Crystal & Space group & Functional & Free-carrier plasma frequency [eV] \\
\hline
ordered Mg0.25Zn0.75 & Pm-3m, cubic & ML-r2SCAN meta-GGA & 9.76 \\